Fr2KZrOF5 [I4mm], (112) surface; ML-r²SCAN; ionization energy: 5.14 eV
hexagonal CsLaTe2 [P63/mmc, No. 194], (30-31) facet; ML-r2SCAN+rVV10; ionization energy: 4.35 eV
rhombohedral NiPtO3 [R-3, No. 148], (10-11) facet; ML-r2SCAN+U+rVV10; ionization energy: 6.09 eV
monoclinic MgMo3Se4 [C2, No. 5], (42-3) facet; ML-r2SCAN+rVV10; ionization energy: 5.01 eV
rhombohedral Tl3BiSe3 [R3m, No. 160], (01-18) facet; ML-r2SCAN+rVV10; ionization energy: 4.64 eV
orthorhombic ZnGeS2 [Pnma, No. 62], (011) facet; ML-r2SCAN+rVV10; ionization energy: 5.49 eV
monoclinic Ba2ZnO3 [C2/c, No. 15], (010) facet; ML-r²SCAN; ionization energy: 2.81 eV
LiPbRhF6 [P-31c], (0001) surface; ML-r²SCAN; ionization energy: 5.30 eV
hexagonal Dy9Se8F11 [P63/mmc, No. 194], (0001) facet; ML-r2SCAN+rVV10 (remark: 4f levels left out); ionization energy: 5.28 eV
AcP7 [P21/c], (21-2) surface; ML-r2SCAN+rVV10; ionization energy: 4.63 eV
rhombohedral Li18I19N [R-3m, No. 166], (10-14) facet; ML-r²SCAN; ionization energy: 5.77 eV
trigonal GaGeAs [P3m1, No. 156], (11-20) facet; ML-r2SCAN+rVV10; ionization energy: 4.95 eV
double perovskite CaFeTi2O6, (112) facet; ML-r2SCAN+U+rVV10; ionization energy: 5.14 eV
monoclinic Cu2TcBr6 [P21/c, No. 14], (21-1) facet; ML-r²SCAN; ionization energy: 6.08 eV
tetragonal Ca4Zn4Te6SeS [P-4m2, No. 115], (001) facet; ML-r²SCAN; ionization energy: 5.66 eV
Ca2Pb2Mg2WTeO12 [P1], (110) surface; ML-r²SCAN; ionization energy: 5.57 eV